Note: every value here is a machine-learned estimate of the named method's result; none was calculated or measured. Some random noise has been added.

[ML-r2SCAN] The interface segregation energy (lowest-energy interface site minus semiconductor bulk site) for a single Bi atom replacing Si at the interface that Si(111) forms with Nb3Ge (remark: an idealized interface) is about -1.02 eV.
Based on ML-r2SCAN, the dopant segregation energy for N on a host lattice site at the junction of Co (hcp) and Si(001) (remark: an idealized interface) is estimated at -3.0 eV.
The ML-r2SCAN data give the impurity-modified work of separation for Co(0001) on CaF2(111) (fluorite structure) with F at 1/2 monolayer coverage trapped beneath the film (remark: not checked against measurements) as 0.46 J/m².
In the case of a film of Ag(001) on Ti-ended Ti2SC(0001) (211 MAX structure) with O at 11.9 atoms per nm² at the interface (remark: this method has passed no lab check, and failed one on pairs that react), the relaxed work of adhesion from ML-r2SCAN+rVV10 is 1.2 J/m2.
For the defect in silicon made by adding interstitial Al to a monovacancy with three S substituted in its first shell, ML-HSE06 gives the trapping energy (energy released when the neutral cluster binds one more neutral interstitial) as 2.7 eV.
Checked the ML-r2SCAN work of separation for Sc-ended ScB2(11-21) (aluminium diboride structure) covered first with 2.4e14 O atoms per square centimetre and then with NiAl(110) (remark: not checked against measurements) and got 1.2 J/m².
With the ML-r2SCAN+rVV10 functional, the work of separation (relaxed separated slabs minus the joined interface, per unit area, with the impurity on its preferred side) for Ni(001) on bixbyite-type In2O3(110) with a sheet density of 1.2e15 Cr atoms per cm² where the two meet (remark: this method failed a lab check: a work of adhesion's change between two substrates) works out to about 3.45 J/m².
Applied to a single Co interstitial trapped by a vacancy with three Al on neighbouring lattice sites in germanium (remark: all defects neutral), ML-HSE06 gives the incremental interstitial binding energy as about 2.5 eV.
In the case of the S interstitial paired with the Mg_La substitutional defect at nearest-neighbour distance in La2O3, the pairing energy (isolated neutral defects minus neutral pair, positive if bound) from ML-HSE06 is 1.7 eV.
In ML-HSE06, the interstitial trapping energy (energy before capture minus energy after, neutral charge states throughout) associated with the complex formed when the Ag_i defect joins a vacancy decorated with two In on adjacent substitutional sites in Si is about 2.9 eV.
The entry for the first-neighbour pair formed by a single Pd atom replacing Ge and C substituting for Ge in SiGe (F-43m) (remark: all defects neutral) records the ML-HSE06 pairwise binding energy as about 0.2 eV.
The ML-HSE06 functional places the cumulative binding energy for a single SiS3V defect in Ge (Fd-3m) (remark: all defects neutral) at 6.4 eV.
According to ML-HSE06, the defect binding energy (pair and separate parts all uncharged, positive means bound) for the Cl_Si substitutional defect adjacent to an extra Mo atom between lattice sites in Si equals about 2.25 eV.
